At the ML-HSE level, LaAs3O9 (Cmcm) shows an estimated band gap of 3.6 eV.
According to ML-HSE, CdAg₂GeTe₄ (I4̄2m) has an estimated band gap of 0.6 eV.
According to ML-HSE, Mg₂Al₂Ga₁₂H₂₂Pd (C2/m) has an estimated band gap of 1.3 eV.
According to ML-HSE06 with spin-orbit coupling, Al₂₀Mg₃Ca₅Ba₂C₂₀ (P1̄) has an estimated band gap of 1.3 eV.
At the ML-HSE level, Na₂SHCl (P2₁/m) shows an estimated band gap of 4.8 eV.
At the ML-HSE level, Ag2AlI6 (C2/c) shows an estimated band gap of 0.0 eV.
At the ML-HSE level, AgAsS₂ (C2/c) shows an estimated band gap of 2.2 eV.
According to ML-HSE, FrAc2H2Br3Cl4 (P-1) has an estimated band gap of 5.8 eV.
At the ML-HSE level, Bi7I16LuSe48 (P-31m) shows an estimated band gap of 1.5 eV.
According to ML-GW (G0W0@HSE06), BiGaLi₂O₄ (R3̄m) has an estimated band gap of 3.3 eV.
According to ML-HSE, Th₃Te (Pbcm) has an estimated band gap of 0.0 eV.
According to ML-HSE, Ga₃CrN₂₀O₅₆ (I4̄) has an estimated band gap of 2.9 eV.